Calculated results with some random noise added

Task: estimate the approximate r2SCAN result for vacancy-assisted diffusion of substitutional In on Hf sites in HfO<sub>2</sub> (space group P2<sub>1</sub>/c) (monoclinic, charge state -5) (remark: The guest and the vacancy have formal charges of one sign, so they may repel, and be kept together only by the definition).
Answer: energy barrier for migration along [0 0 1] 3.29 eV